# Values estimated by a neural network for possibly hypothetical materials

Compound, Symmetry, Theory, Remark, Estimated band gap [eV]
Ca3La9P4Se6N2, C2/m, ML-HSE06, -, 0.00
BaSnGeTePbO, P3m1, ML-HSE06, -, 0.72
Tm2PdS5, Pnma, ML-HSE06, 4f levels left out, 1.00
barium aluminum iron carbide (BaAl15FeC14), P21212, ML-HSE06, -, 0.48
Ag16In8Sc8Se31S, P1, ML-HSEsol, -, 1.84
GaAsO3, C2/c, ML-DD-r²SCANH with spin-orbit coupling, -, 5.89
Rh(Po2Te5)(PoTe4), Cc, ML-HSE06, -, 0.00
nickel bismuth palladium oxide (Ni3Bi2Pd3O11), P4/mmm, ML-HSE06, -, 0.00
potassium cobalt ruthenium fluoride (K2CoRuF6), Pmmn, ML-HSE06, -, 2.78
Sr2BiNiO6, P21/m, ML-HSE06, -, 0.18
Na3BP2, C2/c, ML-HSE06, -, 2.44
calcium titanium trioxide, I4/mcm, ML-HSE06, -, 3.82
Sm3HoZr2W2O16, Cc, ML-HSE06, 4f levels left out, 4.68
chromium nickel molybdenum oxide (CrNi3Mo2O12), Pbcn, ML-HSE06, -, 3.08
magnesium zirconium oxide (Mg2ZrO4), P2/c, ML-HSE06, -, 5.84
C11H7Br2PO, P21, ML-HSE06, -, 4.04
AcHgSbRh2S7, P-1, ML-HSE06, -, 1.48
K2Na14Mo21W3Se32, P4mm, ML-HSE06 with spin-orbit coupling, -, 0.27
bismuth tin oxide, C2/m, ML-DD-r²SCANH with spin-orbit coupling, -, 3.33
platinum hafnium oxide (PtHfO4), Cmmm, ML-HSE06, -, 1.95
intermetallic Na4MgBi2, P21/m, ML-G0W0 with spin-orbit coupling, -, 0.44
SrLaCrGeO6, F-43m, ML-HSE06, -, 3.70
Si3Bi8Te2As3, Amm2, ML-HSE06, -, 0.00
CsLu(BH4)4, I41/a, ML-HSE06, -, 7.59